Rough figures, taken from calculations and perturbed at random

At the approximate HSE06 level, the O_i–O_i center in corundum (Al2O3) (remark: the host may rearrange around O_i(+2)) shows a binding energy (positive if they attract) (Fermi level at the valence band's top) of 0.48 eV.

At the approximate HSE06 level, the Si_Ga–V_In center in Ga1 In1 O4 Zn1 in P2/m, no. 10 (chemically ordered alloy) (remark: Si_Ga–v_In(+2) can rearrange into a lower defect; the host may rearrange around Si_Ga–v_In(+2); a lower state of Si_Ga–v_In(+2) may be missing; Si_Ga–v_In can rearrange into a lower defect; the host may rearrange around v_In(0)) shows a binding energy (positive if they attract) (Si_Ga(+1) + v_In(0) + h⁺ → Si_Ga–v_In(+2)) of 0.49 eV.

According to approximate HSE06, the Al_C–O_C center in C in Fd-3m, no. 227 has a binding energy (positive if they attract) (Al_C(-1) + O_C(+1) → Al_C–O_C(0)) of 4.9 eV.

According to approximate HSE06, the Ge_Ga–V_O center in monoclinic Ga2O3 has a binding energy (positive if they attract) (Fermi level at the conduction band's bottom) of 0.49 eV.

According to approximate HSE06, the Ge_Y–V_O center in C-type Y2O3 (remark: some electrons of Ge_Y(-2) may be the host's own) has a binding energy (positive if they attract) (Ge_Y(-2) + v_O(0) → Ge_Y–v_O(-2)) of 1.16 eV.

At the approximate HSE06 level, the Sr_La–Y_La center in A-La2O3 shows a binding energy (positive if they attract) (between neutral defects) of 0.14 eV.

According to approximate HSE06, the Ag_Zn–F_O center in wurtzite ZnO in P63mc, no. 186 has a binding energy (positive if they attract) (Ag_Zn(0) + F_O(+1) → Ag_Zn–F_O(+1)) of 0.13 eV.

According to approximate HSE06, the Al_Hf–Zr_Hf center in polar orthorhombic HfO2 in Pca21, no. 29 (remark: the host may rearrange around Al_Hf(+1)) has a binding energy (positive if they attract) (Al_Hf(+1) + Zr_Hf(0) → Al_Hf–Zr_Hf(+1)) of -0.36 eV.

At the approximate HSE06 level, the C_Ga–Si_Ga center in wurtzite GaN in P63mc, no. 186 shows a binding energy (positive if they attract) (C_Ga(+1) + Si_Ga(+1) → C_Ga–Si_Ga(+2)) of 0.03 eV.

At the approximate HSE06 level, the V_Cu–H_i center in cuprite (Cu2O) (remark: the host may rearrange around v_Cu(0)) shows a binding energy (positive if they attract) (between neutral defects) of 3.1 eV.

According to approximate HSE06, La on Hf's site next to Mg on Hf's site in HfZrO4 in Pc (an ordered alloy) has a binding energy (positive if they attract) (Fermi level at the conduction band's bottom) of 0.08 eV.

At the approximate HSE06 level, the La_Hf–Si_Hf center in Hf1 O4 Si1 in I41/amd, no. 141 shows a binding energy (positive if they attract) (La_Hf(-1) + Si_Hf(+1) → La_Hf–Si_Hf(0)) of 0.81 eV.

According to approximate HSE06, the Ge_Si–C_i center in Si-I has a binding energy (positive if they attract) (Ge_Si(0) + C_i(-1) → Ge_Si–C_i(-1)) of 0.5 eV.

At the approximate HSE06 level, the P_Si–V_Si center in 3C-SiC in F-43m, no. 216 (remark: P_Si–v_Si can rearrange into a lower defect; v_Si can rearrange into a lower defect) shows a binding energy (positive if they attract) (between neutral defects) of 1.58 eV.

At the approximate HSE06 level, Al on Mg's site next to B on Mg's site in MgO in Fm-3m (remark: Al_Mg–B_Mg can rearrange into a lower defect) shows a binding energy (positive if they attract) (Fermi level at the valence band's top) of 0.23 eV.

At the approximate HSE06 level, the Mg_Zr–N_O center in m-ZrO2 (remark: the host may rearrange around N_O(+3)) shows a binding energy (positive if they attract) (Mg_Zr(-2) + N_O(+3) → Mg_Zr–N_O(+1)) of 2.79 eV.